Estimated by a model fitted to DFT

Calculations on the 1NN complex of the F interstitial with Lu at a site normally held by Hf in HfO2 (Pca21) with ML-predicted HSE06 (remark: shallow levels aren't counted) yield a transition level above valence band (0/-1) of 1.09 eV.

With ML-HSE06, we obtain for the -4 state of Si_Zr with a neighbouring V_Zr in ZrO2 (tetragonal) an energy barrier for diffusion (excluding formation) of 3.46 eV.

With ML-predicted HSE06, we obtain for one Sn atom in place of a host Al atom next to the O monovacancy in α-Al2O3 (remark: shallow levels aren't counted) a transition level above valence band (+1/0) of 5.61 eV.

With ML-predicted HSE06, we obtain for a nearest-neighbor pair of a K_i interstitial and lithium replacing a carbon atom in 4H-SiC a binding energy (attraction positive) for Li_C(-3) + K_i(+1) → Li_C–K_i(-2) of 2.1 eV.